Estimates from a network trained on simulations for known or invented materials (not simulated directly)

1. L12 Rh3V(211): ML-r²SCAN surface formation energy 2.78 J m⁻²
2. AuNiTe(10-1) in C2/m: ML-r²SCAN+rVV10 surface formation energy 0.48 J m⁻²